A fitted model's guesses for possibly hypothetical materials (not simulated directly)

At the ML-HSE06 with spin–orbit coupling level, AlAs0.625P0.375/GaAs0.6875P0.3125 on In0.25Al0.75As(001) (remark: this method failed a lab check) shows a band offset VBM(AlAs$_{0.625}$P$_{0.375}$) − VBM(GaAs$_{0.6875}$P$_{0.3125}$) of -0.61 eV.
According to ML-r²SCAN, Ca$_7$HfN$_6$ (Ibam) has an incompressibility of 86 GPa.
At the ML-r²SCAN level, the a-SiO$_2$/a-HfO$_2$ interface with Ca–V oxide interlayer (cation ratio 50:50) (remark: a learned potential made the glass; this method failed a lab check; the HfO2 is largely crystalline) shows a threshold voltage shift ΔV$_{th}$ of -0.462 V.
According to ML-r2SCAN+rVV10, Cd(0001) deposited on Mg$_2$SiO$_4$(100) (remark: this method failed a lab check) has a reversible work per unit area to separate the interface into two free surfaces of 0.69 J/m^2.
According to ML-r²SCAN, HfNb$_3$Mn$_8$ (Cm) has an incompressibility of 98 GPa.
According to ML-r²SCAN, MnPd$_3$Zn$_4$ (P4/mmm) has an incompressibility of 137 GPa.
According to ML-r²SCAN, the (001) surface of Ti4Ni4Ge7 (I4/mmm) has a WF of 4.76 eV.
At the ML-r2SCAN with HSE06 band edges level, K vacancy in KCuF5 (C2/c) (remark: further charges may be stable) shows a trap level E$_t$ − E$_v$ (0/−) of 0.89 eV.
According to ML-HSE06 with spin–orbit coupling, the Sn$_{0.09375}$Ge$_{0.90625}$–GaAs heterointerface, strained to GaAs (001) (remark: this method failed a lab check) has a band offset VBM(Ge$_{0.90625}$Sn$_{0.09375}$) − VBM(GaAs) of 0.78 eV.
At the ML-r²SCAN level, the CrCoRuAl(110) surface (Immm) shows a surface energy of 2.67 J/m^2.
At the ML-r2SCAN+rVV10 level, Ba$_{17}$In$_3$Si$_2$As$_{17}$ (P$\bar{1}$) shows a conduction-band effective mass of 1.07 m0.
At the ML-r2SCAN+rVV10 level, Na$_3$Au$_2$Se$_4$ (P1) shows a conduction-band effective mass of 0.84 m0.
At the ML-r²SCAN level, the a-SiO$_2$/a-HfO$_2$ interface with Cs–Al oxide interlayer (cation ratio 75:25) (remark: a learned potential made the glass; this method failed a lab check; the HfO2 is largely crystalline) shows a threshold voltage shift ΔV$_{th}$ of -1.750 V.
According to ML-r2SCAN+rVV10, the MgZn$_2$Si$_3$Sn$_2$Se$_{13}$(211) surface (P$\bar{1}$) has an ionization potential of 5.85 eV.
At the ML-r2SCAN+rVV10 with HSE06 band edges level, F-43m BeTe(100) on R-3m CuGaO2(01-12) shows a band offset VBM(BeTe) − VBM(CuGaO$_2$) of 1.43 eV.
At the ML-r²SCAN level, Sc16Mn11Se (P-4) shows an incompressibility of 57 GPa.